Output of a DFT surrogate for materials that may not exist

Calculations on amorphous tin silicon tungsten oxide (Sn0.66Si0.25W0.09O2.09) with ML-DFT-r2SCAN (remark: a learned potential made the glass) yield a static dielectric constant of 11.2.
With ML-DFT-r2SCAN, we obtain for amorphous Au75Te25 oxide (remark: a learned potential made the glass) a static dielectric constant of 15.8.